Estimates, from a fitted model

For each compound: ML-estimated work function φ [eV]; ML-estimated formation enthalpy [eV atom⁻¹]
Tb0.7Sr0.3B6 is 3.17 -0.44
Y0.4Sc0.6 is 3.25 -0.12
Te3W2SeO12 is 5.56 -1.50
HfS1.29Se0.71 is 5.38 -1.69
Ti5N2 is 3.45 -1.19
Cr7S8 is 4.95 -0.86
Cr3Zn4 is 4.28 -0.03
FeRh2O4 is 4.97 -1.14
Zn6GeAs2Se2S10 is 5.61 -0.66
GaSiTe is 4.83 -0.36
RbCaTb2S3F3 is 3.54 -3.06
VS5 is 4.79 -0.48
C1.5Cl4H5N4O0.5P3S is 5.21 -0.43
K2NaRh0.3Mo0.7F6 is 4.10 -2.86
HoPd2O4 is 4.77 -1.85
Mo0.99V0.01C0.93 is 4.90 -0.20
Li15.1064Ba1.3136Si4 is 2.78 -0.26
TaRuP is 4.44 -0.83
Lu2Ge3Te6 is 4.75 -0.72
Cu2CsS3 is 3.89 -0.61
Ni3SbS3 is 5.13 -0.46
PbBi1.58Sn0.42Te4 is 5.14 -0.27
Fe4Ru is 4.54 0.03
GePdS2 is 5.47 -0.48
Pr0.05Nd0.95 is 3.13 -0.05
Bi2Te2O (R-3m) is 4.79 -0.50
CrPSe4 is 4.92 -0.40
BiSe2 (bismuth diselenide) is 5.22 -0.26
GaPSe4 is 5.26 -0.41